Estimates for ideal, clean interfaces

With ML-predicted r²SCAN+rVV10, we obtain for a NiO(100) (Fm3̄m)/MgSe₂(100) (Pa3̄) junction a work of separation of 0.65 J/m².
Calculations on an AgScO₂(0001) (R3̄m)/Bi₂Al₄O₉(100) (Pbam) junction with ML-predicted r²SCAN+rVV10 yield a work of separation of 1.55 J/m².
Calculations on Sr(111) on Sr2TiO4(001) (K2NiF4 structure) with ML-predicted r²SCAN+rVV10 (remark: this method failed a lab check: a work of adhesion's change between two substrates) yield a work of separation of 0.82 J/m².
Calculations on a TbHg(111) (Pm3̄m)/Ta₂Si(112) (I4/mcm) junction with ML-predicted r²SCAN+rVV10 yield a work of separation of 3.37 J/m².